We used a machine-learned model to estimate what the named method would give for every value below; these are not calculations or measurements. Some random noise has been added.

The binding energy (isolated defects minus complex) for neutral defects for the H$_{\mathrm{i}}$–Li$_{\mathrm{i}}$ center in zinc blende SiGe (F-43m, #216, an ordered alloy), according to ML-predicted HSE06, is 1.0 eV.
For the TiN(001)/Si₂N₂O(110) boundary decorated with Cl at a coverage of 0.50 ML (remark: not checked against measurements), the relaxed work of separation (impurity left on the energetically preferred surface) at the ML-predicted r2SCAN level of theory is 0.4 J m-2.
Turning to one Au atom in an interstitial position at the boundary between Si(111) and a film of HfRh (remark: an idealized interface), the ML-predicted r2SCAN segregation energy (dopant energy at the best interface site minus that inside the semiconductor) amounts to -1.9 eV.
For the Pd(001)-on-β-silicon nitride-type Si₃N₄(0001) interface carrying 8.0e14 atoms/cm² of S (remark: this method failed its lab check), we find the ML-predicted r2SCAN+rVV10 relaxed work of separation (impurity left on the energetically preferred surface) to be 0.8 J m-2.
What does ML-predicted HSE06 give for the pairing energy for neutral defects (> 0 is attractive) of a Li–Se defect pair (Li(i)–Se(As)) in cubic BAs (F-43m)? about 0.8 eV.
When the Nb interstitial sitting between the Pd (fcc) film and the SiGe(110) surface (remark: an idealized interface) is treated with ML-predicted r2SCAN, the segregation energy is about -1.67 eV.
What does ML-predicted HSE06 give for the binding energy (cost of moving the two defects far apart, all species neutral) of the 1NN complex of an extra Al atom on the monolayer with substitutional Ge on the W site in 1L-WSe₂? 3.18 eV.
For a single Zr interstitial at the Si(110) face beneath a layer of Zn (hcp) (remark: an idealized interface), we find the ML-predicted r2SCAN interface segregation energy (referenced to the dopant inside the semiconductor, negative if the best interface site attracts it) to be about -2.2 eV.
At the ML-predicted r2SCAN level, the best-site segregation energy for an extra Ta atom between lattice sites at the interface of SiGe(110) with an overlayer of Hf₅Ga₃ (remark: an idealized interface) is -2.9 eV.
The ML-predicted r2SCAN prediction for the bulk-to-interface transfer energy (dopant energy at the best interface site minus that in the semiconductor) of substitutional Mg at the interface of Si(111) with an overlayer of WP₂ (remark: an idealized interface) is -3.1 eV.
[ML-predicted r2SCAN] The interfacial segregation energy for an interstitial Pd atom at the HfGe/Ge(110) interface (remark: an idealized interface) is -1.70 eV.
Density functional theory with ML-predicted r2SCAN+rVV10 puts the film-substrate work of separation (including relaxation, with the impurity remaining on the surface where it is more stable) for the Na(110)/N-terminated ε-TaN-type TaN(11-21) junction incorporating 2.9e14 atoms/cm² of Mg (remark: this method has passed no lab check, and failed one on pairs that react) at 1.1 J m-2.
ML-predicted r2SCAN interface segregation energy (referenced to the dopant inside the semiconductor, negative if the best interface site attracts it) for an interface between a-HfTiO₄ and Si(100) containing Zn at an interstitial site (remark: an idealized interface; a learned potential made the glass): -1.9 eV.
The pair binding energy for neutral pair from neutral constituents (> 0 is attractive) obtained with ML-predicted HSE06 for interstitial H next to interstitial S in Cu2O (Pn-3m) is 2.4 eV.
